Surrogate-model predictions for real and hypothetical materials (not calculations)

We ran ML-r2SCAN+rVV10 on Bi₂Te₃(0001)/BaSb₂O₆(101̄1) (remark: this method failed a lab check) and found that its work per unit area to separate the interface into two free surfaces is 0.29 J/m².
We ran ML-HSE06 with spin-orbit coupling where it matters, over all directions on Li2MgPbS4 (space group I-42m) and found that its m_e* is 0.41 m_e.
We ran ML-HSE06 hybrid DFT on Tb2Sc3Cl3O5F2 (space group P21/c) and found that its ε_inf is 3.37.
When In₄Sn₃O₁₂(100)/Ti₃Al(101̄0) is calculated with ML-r2SCAN+rVV10 (remark: this method failed a lab check), the work per unit area to separate the interface into two free surfaces is 4.45 J/m².
When BaSi on AlGaN₂(0001̄) is calculated with ML-r2SCAN meta-GGA, the interfacial energy σ is 1.12 J/m².
We ran ML-r2SCAN+rVV10 with HSE06 band edges on Ag(111) on La2SiO5(−101) (X1 oxyorthosilicate structure) and found that its n-type Schottky barrier is 2.97 eV.
We ran ML-r2SCAN+rVV10 on Zr(0001) on a B-terminated ScB₂(0001) substrate (remark: this method failed a lab check) and found that its reversible work per unit area to separate the interface into two free surfaces is 6.35 J/m².
When antisite Ag on the In sublattice (Ag_In) in chalcopyrite AgInTe₂ is calculated with ML-HSE06 hybrid DFT (remark: further charges may be stable), the (1-/0) level relative to the valence band maximum is 0.08 eV.
We ran ML-r2SCAN meta-GGA on BaMgSiO(BO₃)₂ (space group No. 146) and found that its ε_inf is 2.61.
We ran ML-r2SCAN meta-GGA on the (110) facet of V₂Cr₄Al₃C₃ (space group No. 15) and found that its surface energy per unit area is 2.26 J/m².
When Ra₃ThGa₄ (space group No. 123) is calculated with ML-DFT (PBEsol), the ΔE_f is -0.30 eV/atom.
When the (100) facet of Y₄Sb₂PS (space group No. 10) is calculated with ML-r2SCAN meta-GGA, the work function Φ is 3.53 eV.